Estimates from a network trained on simulations for known or invented materials

Calculations on SrCuPF (P4/nmm) with ML-DFT (r2SCAN) yield a formation energy of -2.01 eV per atom.